Estimates for ideal, clean interfaces

Compound & Functional & Remark & Work of separation [J/m²] \\
\hline
Pd (111) [Fm$\bar{3}$m]/Ga (001) [Cmce] interface & ML-predicted r2SCAN+rVV10 & - & 3.41 \\
Pm-3m TiRe(110) on I-4 Ni3P(100) & ML-predicted r2SCAN+rVV10 & - & 4.91 \\
MoO$_{2}$ (001) [P4$_{2}$/mnm]/Rh$_{2}$P (111) [Fm$\bar{3}$m] interface & ML-predicted r2SCAN+rVV10 & - & 1.94 \\
Pmn21 WTe2(001) on I4/mmm Ba4As2O(001) & ML-predicted r2SCAN+rVV10 & this method failed a lab check: work of separation & 0.56 \\
LaZn$_{5}$ (10$\bar{1}$0) [P6/mmm]/ZnO (11$\bar{2}$0) [P6$_{3}$mc] interface & ML-predicted r2SCAN+rVV10 & this method failed a lab check: work of separation & 1.94 \\
Al (111) [Fm$\bar{3}$m]/CuGaS$_{2}$ (101) [I$\bar{4}$2d] interface & ML-predicted r2SCAN+rVV10 & this method failed a lab check: work of separation & 0.94 \\
TiAl (110) [P4/mmm]/CdS (100) [F$\bar{4}$3m] interface & ML-predicted r2SCAN+rVV10 & this method failed a lab check: work of separation & 2.04 \\
HfSiO$_{4}$ (100) [I4$_{1}$/amd]/KCl (100) [Fm$\bar{3}$m] interface & ML-predicted r2SCAN+rVV10 & - & 0.49 \\
WB (001) [I4$_{1}$/amd]/Ta$_{2}$Ni (101) [I4/mcm] interface & ML-predicted r2SCAN+rVV10 & - & 5.08 \\
K (110) bonded to fluorite-type NiSi$_{2}$ (110) & ML-predicted r2SCAN+rVV10 & this method has passed no lab check, and failed one on pairs that react & 1.15 \\
NbSb$_{2}$ (20$\bar{1}$) [C2/m]/Ir (100) [Fm$\bar{3}$m] interface & ML-predicted r2SCAN+rVV10 & - & 3.4 \\
La$_{4}$Ti$_{3}$O$_{12}$ (10$\bar{1}$4) [R$\bar{3}$]/AgCl (100) [Fm$\bar{3}$m] interface & ML-predicted r2SCAN+rVV10 & - & 0.8 \\
Pm-3m TiTc(110) on Fm-3m PbS(100) & ML-predicted r2SCAN+rVV10 & this method failed a lab check: work of separation & 2.85 \\
TiN (100) [Fm$\bar{3}$m]/PtGe$_{2}$ (110) [Pnnm] interface & ML-predicted r2SCAN+rVV10 & - & 1.1 \\
Al (100) [Fm$\bar{3}$m]/BP (100) [F$\bar{4}$3m] interface & ML-predicted r2SCAN+rVV10 & this method failed a lab check: work of separation & 2.54 \\
ScB$_{2}$ (11$\bar{2}$0) [P6/mmm]/K$_{2}$S (110) [Fm$\bar{3}$m] interface & ML-predicted r2SCAN+rVV10 & this method failed a lab check: work of separation & 1.19 \\